{"compound": "cubic dicalcium diarsenate", "space_group": "Fd-3m", "system": "at 300 kelvin", "method": "ML-r2SCAN meta-GGA", "monoisotopic lattice thermal conductivity [W/(m·K)]": 9}
{"compound": "monoclinic calcium yttrium fluoride (CaY2F8)", "space_group": "Cc", "system": "at 300 kelvin", "method": "ML-r2SCAN meta-GGA", "monoisotopic lattice thermal conductivity [W/(m·K)]": 1.9}
{"compound": "triclinic AgMn2(AsO4)3", "space_group": "P-1", "system": "at 300 kelvin", "method": "ML-r2SCAN+U", "monoisotopic lattice thermal conductivity [W/(m·K)]": 1.3}
{"compound": "BaZnSe2", "space_group": "P3221", "method": "ML-r2SCAN+rVV10", "κL (avg., isotopically pure, 300 K, r2SCAN-BTE) [W/(m·K)]": 1.2}
{"compound": "monoclinic copper nickel fluoride (Cu2NiF8)", "space_group": "P21", "system": "at 300 kelvin", "method": "ML-r2SCAN+U", "monoisotopic lattice thermal conductivity [W/(m·K)]": 4}
{"compound": "rhombohedral ordered Mg0.5Zn0.5Te0.5S0.5", "space_group": "R3m", "method": "ML-r2SCAN meta-GGA", "κL (avg., isotopically pure, 300 K, r2SCAN-BTE) [W/(m·K)]": 16}
{"compound": "BaGe2S5", "space_group": "P-4", "method": "ML-r2SCAN meta-GGA", "κL (avg., isotopically pure, 300 K, r2SCAN-BTE) [W/(m·K)]": 1.2}
{"compound": "monoclinic ordered NaAgSnBr1.5Cl4.5", "space_group": "P21/c", "system": "temperature: 300", "method": "ML-r2SCAN meta-GGA", "κL (avg., isotopically pure, 300 K, r2SCAN-BTE) [W/(m·K)]": 0.3}